# Values estimated by a neural network for materials that may not exist (not calculations)

With ML-r²SCAN+rVV10, we obtain for a-Si₅₇Nb₄₃ (2.504 g/cc) (remark: a learned potential made the glass) an energy of formation of -0.10 eV per atom. Calculations on a-Ga₄₅In₁₆Te₃₉ with ML-r²SCAN with HSE06's shift (remark: a learned potential made the glass; this method failed a lab check) yield an estimated E_Tauc of 0.57 eV. Calculations on TlCu₂MnBr₆ (P1) with ML-r²SCAN+U+rVV10 yield a valence-band hole effective mass of 3.4 mₑ. Calculations on As₂SeS₆ (Cc) with ML-r²SCAN+rVV10 yield an estimated VBM–CBM gap of 1.57 eV. With ML-r²SCAN+rVV10, we obtain for Fe2P-structured palladium silicide (101̄1) with a ruthenium (0001) overlayer (remark: this method failed a lab check) a work of separation of 3.53 J/m2. With ML-r2SCAN, we obtain for BaPt(CO₃)₂ (R3̄) a valence-band hole effective mass of 3.7 mₑ. With ML-HSE06 with spin-orbit coupling where it matters, we obtain for TlAlP2S7 (C2) an effective mass of electrons of 1.05 mₑ. With ML-r²SCAN+U, we obtain for Sc₂MoVO₆ (R3) (at 300 K) a κ_lat without phonon-isotope scattering of 13.2 W/m·K. With ML-r²SCAN+rVV10 with HSE06 band edges, we obtain for P-3m1 PtSe2(0001) on F-43m GaSb(100) (remark: this method failed a lab check) an Ec − EF at the interface of 0.74 eV. Calculations on RbNiIrCl₆ (P312) with ML-r²SCAN+U+rVV10 yield a valence-band hole effective mass of 6.9 mₑ. With ML-r²SCAN with HSE06 band edges, we obtain for an oxygen atom occupying a fluorine lattice site in RbMgF₃ (P6₃/mmc) (remark: further charges may be stable) a (+/0) defect level above the top of the valence band of 1.67 eV. Calculations on a dilute Se solute in Ir (Fm-3m) with ML-r2SCAN yield an enthalpy of dissolution of the solute from its elemental form of 2.83 eV. With ML-r²SCAN+rVV10, we obtain for the (010) surface of KCu2NbS4 (Ama2) an ionisation energy of 4.75 eV. With ML-HSE06, we obtain for a boron atom occupying a chlorine lattice site in Cs₂NaErCl₆ (Fm3̄m) (remark: further charges may be stable; 4f levels left out) a (0/-) defect level above the top of the valence band of 3.98 eV. Calculations on amorphous Si36Al31Ba29B4 oxide with ML-r²SCAN+rVV10 (remark: a learned potential made the glass) yield a dens. of 3.58 g/cc. With ML-r2SCAN, we obtain for tantalum disilicide/cadmium selenide (101̄0) a specific interfacial energy of 1.58 J/m2. With ML-HSE06, we obtain for a native uranium interstitial in K₃Sc₃UTe₈ (R3̄m) (remark: further charges may be stable) a (+/0) defect level above the top of the valence band of 1.36 eV. Calculations on Ti₃RhC₂ (P6₃/mmc) with ML-PBEsol with spin–orbit coupling yield a room-temperature resistivity of 28.3 μΩ·cm. Calculations on the (0001) surface of GeSb4S7 (P-3m1) with ML-RPBE yield an E_ads(O) from RPBE of 1.85 eV. With ML-HSE06 with spin–orbit coupling, we obtain for In0.75Al0.25As/In0.375Al0.625As0.75Sb0.25 on InP(001) (remark: this method failed a lab check) a barrier height for holes going from In₀.₇₅Al₀.₂₅As to In₀.₃₇₅Al₀.₆₂₅As₀.₇₅Sb₀.₂₅ of -0.10 eV. Calculations on Bi₂P₄O₁₃ (C222₁) with ML-r2SCAN yield a valence-band hole effective mass of 3.19 mₑ. Calculations on SeSr (P212121) with ML-r²SCAN+rVV10 yield an estimated VBM–CBM gap of 2.74 eV. With ML-r2SCAN, we obtain for CaRhB₄ (Cmmm) an estimated VBM–CBM gap of 0.00 eV. Calculations on Nb₂CuSe₄ in bilayer form with ML-r²SCAN+rVV10 (remark: this method failed a lab check) yield a work of separation of 0.402 J/m2. With ML-r²SCAN+rVV10 with HSE06 band edges, we obtain for Fm-3m NdSe(100) on P-4m2 AlGaAs2(001) [zincblende (100)] (remark: this method failed a lab check; 4f levels left out) an Ec − EF at the interface of 0.76 eV. Calculations on a Mg₃Ir₃Nb₂Be(131) slab (C222₁) with ML-r2SCAN yield a surface energy σ of 1.89 J/m2. With ML-r²SCAN+rVV10, we obtain for Mn₃NI₃ (Pm) an estimated VBM–CBM gap of 1.46 eV. With ML-r2SCAN, we obtain for Ru and Si on each other's sites in Er2RuSi3 (P63/mmc) (charge: 0) a ΔE for site exchange of a nearby atom pair of 1.91 eV. Calculations on the (20-1) surface of HfSn3O8 (P2/m) with ML-r2SCAN yield an ionisation energy of 7.76 eV. Calculations on a Tl₂ZrS₃(102̄) slab (P2₁/m) with ML-r²SCAN+rVV10 yield a surface energy σ of 0.30 J/m2. With ML-r2SCAN, we obtain for the (101) surface of Sc4Al4ZnAg (P4/nmm) a surface energy σ of 1.43 J/m2. Calculations on a-Ge₃₀Sb₂₃Te₄₇ with ML-r²SCAN with HSE06's shift (remark: a learned potential made the glass; this method failed a lab check) yield an estimated E_Tauc of 0.41 eV.